Learned estimates of DFT results for known or invented materials:

According to ML-r2SCAN+U, W2Bi4MnMgO12 (space group #35) has a volumetric mass density of 8.9 g/cm³.